{"compound": "Ni2TiIrO6 (nickel titanium iridium oxide)", "space_group": "P21/c, monoclinic", "method": "ML-DFT-r2SCAN", "largest atomic moment [μB]": 1.48}
{"compound": "Mn3Bi3As2P4O24", "space_group": "P1, triclinic", "method": "ML-r2SCAN+U", "log moment slope with log volume": 0.20}
{"compound": "In0.1875Ga0.8125As/In0.3125Ga0.6875P on InP(001)", "method": "ML-HSE06 with spin–orbit coupling", "estimated second layer's gap [eV]": 1.25}
{"compound": "Dy3Sc2Al2Bi3O15", "space_group": "P-1, triclinic", "method": "ML-DFT-r2SCAN", "elastic constant (C11) [GPa]": 238}
{"compound": "Ca6Mg7", "space_group": "R-3m", "method": "ML-DFT-r2SCAN", "interband ε2 (0.75 eV)": 43.2}
{"compound": "ZnGa2Se4 (zinc gallium selenide)", "space_group": "P-42m, tetragonal", "method": "ML-r2SCAN+rVV10", "hole mass (in the ab plane) [m_e]": 0.57}
{"compound": "Nb(110) on N-ended Ti3AlN(111)", "method": "ML-r2SCAN+rVV10", "remark": "this method failed a lab check", "work of adhesion (at most twice the metal's surface energy) [J/m²]": 4.29}
{"compound": "BSF", "space_group": "R3m", "method": "ML-r2SCAN+rVV10", "estimated least direct gap slope with log volume [eV]": -0.94}
{"compound": "PrNdTe2 (praseodymium neodymium telluride)", "space_group": "R3m, rhombohedral", "method": "ML-r2SCAN+rVV10", "universal anisotropy index": 1.63}
{"compound": "Er(OH)2Br", "space_group": "P21/m, monoclinic", "system": "absolute temperature 300 K", "method": "ML-r2SCAN+rVV10", "frequency below which heat is carried (50%) [cm-1]": 52.5}
{"compound": "Mn2CoSnIr3", "space_group": "P4332", "method": "ML-DFT-r2SCAN", "mean interband ε2 from 800 to 2500 nm": 36.9}
{"compound": "Ag-Zn compound Ag3Zn5", "space_group": "Cmmm, orthorhombic", "method": "ML-DFT-r2SCAN", "sunlight absorbed by an opaque piece [%]": 18.1}
{"compound": "YCuZnAl2", "space_group": "I-4m2", "method": "ML-DFT-r2SCAN", "highest plasma frequency [eV]": 6.10}
{"compound": "TlCaBr3 (thallium calcium bromide)", "space_group": "Pnma, orthorhombic", "method": "ML-r2SCAN shifted to the HSE06 gap", "refractive index at 589 nm": 1.99}
{"compound": "Cs4Cd3F10 (cesium cadmium fluoride)", "space_group": "Cmce, orthorhombic", "method": "ML-DFT-r2SCAN", "gap slope with pressure [meV/GPa]": 52}
{"compound": "Ba2Na4PbI2O10", "space_group": "R3m, rhombohedral", "method": "ML-DFT-r2SCAN", "vibrational free energy (200 K) [meV/atom]": 31.2}